Surrogate-model predictions for known or invented materials (not simulated directly)

ML-r2SCAN meta-GGA gives V3PtC (vanadium platinum carbide) (#221) an incompressibility of 233 GPa.